Approximate values from a learned model for materials that may not exist.

Calculations on K$_{2}$NaAlAs$_{2}$ [Ibam] with ML-HSEsol (remark: without LO-TO splitting) yield a highest optical phonon frequency at Γ of 335 1/cm. Calculations on Mg$_{6}$NbO$_{12}$ [R$\bar{3}$] with ML-r2SCAN (remark: without LO-TO splitting) yield a highest optical phonon frequency at Γ of 882 1/cm. Calculations on PdAsO4 [Cm] with ML-r2SCAN (remark: without LO-TO splitting) yield a highest optical phonon frequency at Γ of 786 1/cm. With ML-r2SCAN, we obtain for CaIrVO$_{6}$ [C2/c] (remark: without LO-TO splitting) a highest optical phonon frequency at Γ of 740 1/cm. With ML-r2SCAN, we obtain for Mg$_{3}$(BSe$_{3}$)$_{2}$ [Pnnm] (remark: without LO-TO splitting) a highest optical phonon frequency at Γ of 730 1/cm. Calculations on Rb$_{6}$TaNbTe$_{4}$S$_{4}$ [P$\bar{1}$] with ML-r²SCAN+rVV10 (remark: without LO-TO splitting) yield a highest optical phonon frequency at Γ of 452 1/cm. Calculations on Lu3InO6 [Cmc21] with ML-r2SCAN (remark: without LO-TO splitting) yield a highest optical phonon frequency at Γ of 640 1/cm. Calculations on BaV$_{2}$TeO$_{8}$ [C2/m] with ML-r2SCAN (remark: without LO-TO splitting) yield a highest optical phonon frequency at Γ of 930 1/cm.